Surrogate-model predictions

GaN (P63mc), Co interstitial [+3], wurtzite; ML-predicted HSE06; migration barrier 2.08 eV
wurtzite ZnO, Mo in interstitial configuration in charge state 0; surrogate HSE06; long-range migration barrier 1.13 eV
Al2O3 (C2/m), Ba migration by the vacancy mechanism, θ-phase, on Al's site, paired with a vacancy of Al, charge -4; ML-predicted HSE06; diffusion barrier 3.03 eV
Y2O3, -4 state of Ti_Y–V_Y pair, bixbyite; ML-r2SCAN; migration energy 2.53 eV
LiTaO3 (R3c), Sn_i carrying total charge +2, rhombohedral; ML-HSE06; migration barrier 1.71 eV
LaAlO3, Fe interstitial in charge state +1, rhombohedral; surrogate r2SCAN; hopping barrier for long-range diffusion 1.88 eV
hcp Ru, vacancy-mediated Hf_Ru (V_Ru partner); surrogate r2SCAN; migration energy 2.53 eV
CoSi2 (Fm-3m), vacancy-mediated I diffusion, fluorite-type, on Co's site, paired with a vacancy of Co; estimated r2SCAN; migration barrier 2.93 eV
SiO2, interstitial Re atom in charge state +1, α-quartz; estimated r2SCAN; migration barrier 1.31 eV
HfSiO4 (I41/amd), Au(i) [+2], zircon-type; estimated HSE06; migration barrier 0.56 eV
ZnSe (F-43m), Te migration by the vacancy mechanism, zinc-blende, on Se's site, paired with a vacancy of Se, charge +2; surrogate r2SCAN; diffusion barrier 1.71 eV
Ni (Fm-3m), S hopping via vacancies, fcc, on Ni's site, paired with a vacancy of Ni; ML-estimated r2SCAN; diffusion barrier 1.12 eV